Surrogate-model predictions

1. tetragonal zirconium(IV) oxide (space group P42/nmc, #137), vacancy-assisted diffusion of substitutional Be on Zr sites, -6 charge state: ML-predicted DFT (r2SCAN) migration barrier 2.2 eV